Q: What does ML-r2SCAN+U give for Ni2Al6O11 in P1?
A: The bulk modulus B0 is 222 GPa.

Q: What does ML-DFT (r2SCAN) give for Cs2Hf6O13 in C2/m?
A: The bulk modulus B0 is 100 GPa.

Q: What does ML-r2SCAN+rVV10 give for monoclinic Ba6Ge2O in #14?
A: The bulk modulus B0 is 23 GPa.

Q: What does ML-DFT (r2SCAN) give for monoclinic GaReO4 in #14?
A: The bulk modulus B0 is 249 GPa.

Task: estimate the ML-DFT (r2SCAN) result for tetragonal LaRh2Ga in #123.
Answer: bulk modulus B0 129 GPa

Task: estimate the ML-DFT (r2SCAN) result for orthorhombic TiV6Mn in #38.
Answer: bulk modulus B0 122 GPa

Q: What does ML-DFT (r2SCAN) give for triclinic Sc4WN4 in #2?
A: The bulk modulus B0 is 206 GPa.

Task: estimate the ML-r2SCAN+rVV10 result for tetragonal CsLiWSe4 in #82.
Answer: bulk modulus B0 16 GPa